Surrogate-model predictions for possibly hypothetical materials (not first-principles results).

With ML-r²SCAN with HSE06 band edges, we obtain for YS on top of GaAs(100) (remark: this method failed a lab check) a barrier height ΦBp of 0.5 eV.
With ML-r²SCAN with HSE06 band edges, we obtain for V on ZnO(0001) (remark: this method failed a lab check) a barrier height ΦBp of 3.1 eV.